# Learned estimates of DFT results (not first-principles results)

We ran ML-r²SCAN+U on NiSn(CoO3)2 (R-3) and found that its hole mass (along c) is 4.4 m_e.